{"compound": "Rb3FeH5", "space_group": "I4/mcm", "system": "(110) surface", "method": "ML-DFT (r2SCAN)", "surface energy [J m-2]": 0.2}
{"compound": "Sr3V10Cu2Ir5S40", "space_group": "R-3", "method": "ML-DFT (r2SCAN)", "plasma frequency [eV]": 0.7}
{"compound": "59SiO₂–21.2B₂O₃–7.1Al₂O₃–12.8ZrO₂ glass (mol%)", "method": "ML-DFT (r2SCAN)", "remark": "a learned potential made the glass", "static dielectric constant ε0": 4.9}
{"compound": "BeAl₄P₄Se", "space_group": "Pmn2₁, #31", "method": "ML-DFT (r2SCAN)", "shear modulus G [GPa]": 51}
{"compound": "Zn₀.₂₅Cd₀.₇₅S₀.₈₇₅Se₀.₁₂₅/Cd₀.₅Zn₀.₅Se heterojunction, (001) orientation, at the in-plane lattice constant of Hg₀.₃₁₂₅Cd₀.₆₈₇₅S", "method": "ML-HSE06 + SOC", "remark": "this method failed a lab check", "conduction-band offset (Zn₀.₅Cd₀.₅Se minus Zn₀.₂₅Cd₀.₇₅S₀.₈₇₅Se₀.₁₂₅) [eV]": 0.1}
{"compound": "As₃₂Ge₁₅Ga₆S₄₇ glass", "method": "an ML model of a learned potential", "ρ [g/cm^3]": 3.4}
{"compound": "FePd₂Zn(110)", "space_group": "I4/mmm, #139", "method": "ML-DFT (r2SCAN)", "vacuum work function [eV]": 4.4}
{"compound": "FrAg₁₁Au₆S₁₂", "space_group": "P1̄, #2", "method": "ML-DFT (r2SCAN)", "shear modulus G [GPa]": 10}